Provenance: each value below was estimated by a machine-learned model emulating the named method, and none was calculated or measured. Some random noise has been added.

For the pair dissociation energy (energy needed to split the neutral pair into isolated neutral defects) of La at a site normally held by Ge with interstitial O as its nearest neighbour in SiGe, ordered as zinc blende (the real alloy is random), estimated HSE06 yields 1.6 eV.
Checked the estimated HSE06 pair binding energy for the nearest-neighbour pair of an extra vanadium atom on the monolayer and an extra Ta atom on the monolayer in monolayer WSe2 (remark: all defects neutral) and got 2.3 eV.
In the estimated HSE06 description of substitutional Si on the N site immediately neighbouring the Mn-on-Ga substitution in wurtzite GaN, the neutral-pair binding energy is about 1.7 eV.
For the V3Ge/SiGe(001) interface with a single Au interstitial (remark: an idealized interface), estimated r2SCAN gives the interface segregation energy (lowest-energy interface site minus semiconductor bulk site) as -2.7 eV.
